Surrogate-model predictions

tetragonal InGaSb2(001) [zincblende (100)] on top of spinel ZnRh2O4(100) was studied in estimated r²SCAN+rVV10, where its interfacial work of separation equals 2.23 J/m^2.
Fd-3m SrPd2(100) on P63/mmc Tb(10-10) was studied in estimated r²SCAN+rVV10, where its interfacial work of separation equals 2.98 J/m^2.
Fd-3m LuIr2(110) on I-42d CuGaS2(110) was studied in estimated r²SCAN+rVV10 (remark: this method failed a lab check: work of separation), where its interfacial work of separation equals 2.42 J/m^2.
Within estimated r²SCAN+rVV10, orthorhombic CaTiO3(010) on top of pyrochlore La2Sn2O7(100) is found to have an interfacial work of separation of 1.55 J/m^2.